- thallium molybdenum fluoride Tl4MoF7 (space group #12): ML-r2SCAN+U electron effective mass 0.6 electron masses
- vanadium silicide VSi2 (space group #181), (10-10) surface: ML-DFT (r2SCAN) surface energy 2.3 J/m²
- Al-Ba-Pb compound Al2BaPb3 (space group #191): ML-DFT (r2SCAN) bulk modulus 41 GPa
- Co2As2O7 (space group P21/c): ML-hybrid DFT (HSE06) predicted band gap 3.7 eV